ordered Al₂.₂₅Ga₀.₇₅Te₄Pd [Pna2₁] by ML-r²SCAN+rVV10 shifted to the HSE06 gap => optical absorption edge at 1 μm⁻¹ (direct transitions only) 1.54 eV